Formula & Space group & Method & Result \\
\hline
tetragonal Mg2HgCd2Se5 & I-4m2, #119 & ML-DFT (r2SCAN) & electronic permittivity by r2SCAN 6.1 \\
monoclinic MgBi2F8 & C2/m, #12 & ML-r2SCAN+rVV10 & hole mass 2.2 m_e \\
PtBi contact to Si(110), with As segregated at the interface & - & ML-DFT (r2SCAN) & interface energy -0.1 J/m² \\
monoclinic AgInO(SO4) & C2/c, #15 & ML-DFT (r2SCAN) & hole mass 5 m_e \\